Calculated results with some random noise added

Q: What does approximate HSE06 hybrid DFT give for N substituting for O paired with Sc substituting for Hf (N_O–Sc_Hf) in monoclinic hafnium(IV) oxide [P2₁/c] (remark: the host may rearrange around N_O(+3))?
A: The binding energy for (N_O-Sc_Hf)²⁺ formed from N_O³⁺ + Sc_Hf⁻ (energy cost of separating the pair) is 1.37 eV.